Estimates, from a fitted model

For each compound: ML-estimated electron affinity [eV]; ML-estimated thermal conductivity k [W/(m K)]; ML-estimated band gap [eV]
C4 Cd1 N4 O4 Sr1 = 1.8 2.1 4.6
CdHg5Te6 = 4.4 0.9 0.13
Cd1 Cu1 Hg4 Te6 = 4.4 0.62 0.38
Ca1 Rb1 Sb1 = 1.7 1.7 1.6
Ag5 Al1 S6 Sr2 = 3.4 0.40 2.0
Cd1 I6 Os1 = 4.8 0.67 1.3
HfGe$_{0.56}$Sn$_{0.44}$O$_4$ = 3.3 5.2 5.2
Ba1 Ca1 Ge2 In2 N6 = 2.8 4.2 2.4
Br3 Ca1 Cl2 In1 = 3.7 0.76 4.1
AlSb$_{0.25}$As$_{0.75}$ = 4.1 21 1.7
Cs$_2$AgBi$_{0.76}$Sb$_{0.24}$Br$_6$ = 3.8 0.34 2.1
Ag2 Cs1 Sb1 = 2.0 0.58 1.0
Li2AgGeS4 = 3.6 1.3 2.7
In$_{0.2}$Ga$_{0.8}$P = 3.8 20 2.2
CH$_6$NOI$_3$ = 3.4 0.9 2.4
CH5N2SnCl3 = 3.4 1.1 3.4
K2 Mg1 Pt1 S1 Se2 = 2.4 1.0 1.8
S$_{0.1}$O$_{0.9}$ = 4.4 2.1 4.1
Pn-3m Zn2Cl = 3.5 10 2.5
TeSe$_{2.82}$S$_{0.18}$ = 4.6 0.8 1.4
F6 Se1 (Im$\bar{3}$m, #229) = 4.5 1.5 6.8
As4 Cs3 La3 = 1.3 0.9 1.1
YbZn6As5 = 3.9 2.1 0.66
Sr2GeP2 = 2.6 1.8 1.0
H$_6$Sn$_4$CCl$_9$N = 2.9 0.71 3.8